A fitted model's guesses for known or invented materials (not first-principles results)

| Compound | Symmetry | Case | Method | Remark | Result |
|---|---|---|---|---|---|
| LaWGe₃ | P6₃/mmc | (101̄0) slab | ML-RPBE | - | CO adsorption energy using the revised PBE functional of Hammer, Hansen and Nørskov -1.0 eV |
| Sr₂ZnTeO₆ | Fm3̄m | - | ML-r2SCAN meta-GGA | - | static relative permittivity 19 |
| SrAgGa | P6̄m2 | (112̄0) slab | ML-r2SCAN meta-GGA | - | specific surface energy 0.8 J m⁻² |
| Ca3Sb | Pmmn | Ca and Sb on each other's sites, charge: 0 | ML-r2SCAN meta-GGA | - | E_f (close antisite pair) 2.3 eV |
| film of RuO₂(100) on SrMg₂N₂(0001), coincidence cell 2 | - | - | ML-r2SCAN+rVV10 | this method failed a lab check | ideal work of separation 1.5 J m⁻² |
| Ag₂ZnSn | P4/mmm | - | ML-r2SCAN meta-GGA | - | estimated bandgap 0.0 eV |
| La₂HoCrS₆ | P2₁/c | - | ML-r2SCAN meta-GGA | without LO-TO splitting | highest-frequency Γ mode without LO–TO splitting 352 cm^-1 |
| Fm-3m LiI(100) on Fd-3m Ge(110) | - | - | ML-r2SCAN+rVV10 with HSE06 band edges | - | VBO (LiI relative to Ge) -2.2 eV |
| amorphous Al30Mo14S56 | - | - | ML-r2SCAN+rVV10 | a learned potential made the glass | ΔE_form -1.0 eV atom⁻¹ |
| Gd₆Ta₂S₇O₇ | Cmcm | (131) slab, from the bulk band edges | ML-r2SCAN meta-GGA | - | valence band maximum below the vacuum level 5.6 eV |
| Hf₄GeS₂ | Cmcm | (023) slab | ML-r2SCAN meta-GGA | - | WF 3.6 eV |
| interface between RuPd and Al₂O₃ | - | - | ML-r2SCAN meta-GGA | a learned potential made the glass; this method failed a lab check | effective work function of the metal on the dielectric 4.8 eV |
| Na4YZn4AgS8 | I-42m | - | ML-r2SCAN meta-GGA | - | isotopically pure average lattice thermal conductivity at 300 K (r2SCAN, BTE) 1.1 W m-1 K-1 |
| Sc₂Te₈IrOs | I4/mmm | (103) slab | ML-r2SCAN meta-GGA | - | energy of adsorption of OH (r²SCAN meta-GGA) -0.5 eV |
| amorphous Nb51Hf49 oxide | - | - | ML-r2SCAN with HSE06's shift | a learned potential made the glass; this method failed a lab check | estimated Tauc gap energy E_T 4.3 eV |
| SrLa₇GaY₇O₂₄ | R3 | (011̄5) slab | ML-r2SCAN meta-GGA | - | specific surface energy 1.0 J m⁻² |